Crystal & Method & Remark & Hole barrier from the first layer into the second [eV] \\
\hline
BaZrO3/Ag0.5K0.5NbO3 heterojunction on SrTiO3(001) & an ML model of a dielectric-dependent hybrid + SOC & this method failed a lab check & -0.68 \\
SrHfO3/Ca0.5Pb0.5ZrO3 on Sr0.5Pb0.5SnO3(001) & an ML model of a dielectric-dependent hybrid + SOC & this method failed a lab check & -1.51 \\
La0.5Bi0.5Lu0.5Y0.5O3/Ba0.5Sr0.5Zr0.75Sn0.25O3 on LaScO3(001) & an ML model of a dielectric-dependent hybrid + SOC & this method failed a lab check & 1.46 \\
PbZrO3/KNb0.5Sb0.5O3 on LaScO3(001) & an ML model of a dielectric-dependent hybrid + SOC & this method failed a lab check & 1.08 \\
BaZrO3/SrSnO3 on BaSnO3(001) & an ML model of a dielectric-dependent hybrid + SOC & this method failed a lab check & 0.19 \\
YAl0.25In0.75O3/BaSnO3 on PrScO3(001) & an ML model of a dielectric-dependent hybrid + SOC & this method failed a lab check & 0.69 \\
La0.5Bi0.5Al0.75Sc0.25O3/PbSnO3 on NdScO3(001) & an ML model of a dielectric-dependent hybrid + SOC & this method failed a lab check & -0.34 \\
CaSnO3/Sr0.5Pb0.5TiO3 on SrTiO3(001) & an ML model of a dielectric-dependent hybrid + SOC & this method failed a lab check & -1.93 \\
K0.5Na0.5Nb0.5Sb0.5O3/KTaO3 heterojunction on LaScO3(001) & an ML model of a dielectric-dependent hybrid + SOC & this method failed a lab check & -0.18 \\
SrGeO3/LaLuO3 heterojunction on NdScO3(001) & an ML model of a dielectric-dependent hybrid + SOC & this method failed a lab check & -0.34 \\
β-In0.25Al0.75GaO3/β-AlGaO3 heterojunction on β-Al0.25Ga1.75O3(010) & an ML model of a dielectric-dependent hybrid + SOC & this method failed a lab check & 0.03 \\
KNbO3/CaZrO3 on KNbO3(001) & an ML model of a dielectric-dependent hybrid + SOC & this method failed a lab check & 0.48 \\
PbTi0.5Zr0.5O3/PbSn0.5Hf0.5O3 heterojunction on SrHf0.5Ge0.5O3(001) & an ML model of a dielectric-dependent hybrid + SOC & this method failed a lab check & 0.27 \\
β-Ga1.5Al0.5O3/β-Al0.5In0.25Ga1.25O3 heterojunction on β-Al0.25Ga1.75O3(010) & an ML model of a dielectric-dependent hybrid + SOC & this method failed a lab check & -0.04 \\
β-Al0.75In0.25GaO3/β-Al1.5Ga0.5O3 on β-AlIn0.5Ga0.5O3(001) & an ML model of a dielectric-dependent hybrid + SOC & this method failed a lab check & 0.25 \\
Ca0.5Sr0.5HfO3/Na0.5K0.5NbO3 heterojunction on KNb0.5Sb0.5O3(001) & an ML model of a dielectric-dependent hybrid + SOC & this method failed a lab check & -0.42 \\